Neither calculated nor measured, every value below is a machine-learned model's estimate of what the named method would find. Some random noise has been added.

The value we adopt for the ML-HSE06 defect-pair binding energy (all species neutral, positive for attraction) of the nearest-neighbour pair of the Ti_i defect and one Al atom in place of a host Zn atom in zinc-blende ZnS is 0.9 eV.
For the defect-pair binding energy for substitutional Ti on the Ge site with the W interstitial as its nearest neighbour in rutile GeO2 (remark: all defects neutral), the ML-HSE06 value is 1.4 eV.
Entry for the nearest-neighbour pair of N at a site normally held by O and a single Pd atom replacing Be in BeO (remark: all defects neutral): ML-HSE06 defect-pair binding energy = 6.55 eV.
At the ML-HSE06 level, the binding energy (drop in energy from two distant neutral defects to one neutral pair) for hexagonal La2O3 with the As-on-O substitution sitting right next to the Au_i defect is 1.30 eV.
In the ML-HSE06 description of the Ti_i defect directly beside substitutional P on the O site in polar orthorhombic HfO2, the neutral-pair binding energy (positive when the pair is more stable than its separate neutral parts) is 4.51 eV.
ML-HSE06 predicts the neutral-pair binding energy (positive when the pair is more stable than its separate neutral parts) for the first-neighbour pair formed by the Ru-on-W substitution and one C atom in place of a host W atom in monolayer WS2 to be 1.1 eV.
Turning to the first-neighbour pair formed by one Zn atom in an interstitial position and an extra O atom between lattice sites in zinc-blende InP (remark: all defects neutral), the ML-HSE06 binding energy amounts to 1.14 eV.
For the neutral-pair binding energy for a pair of adjacent defects in bixbyite Y2O3 comprising the F interstitial and substitutional Sb on the O site, the ML-HSE06 value is 0.9 eV.
This section concerns the 1NN complex of an extra Mn atom between lattice sites with one vanadium atom in an interstitial position in InGaAs2, whose association energy (energy released on pairing, with all species neutral) in ML-HSE06 is 3.5 eV.
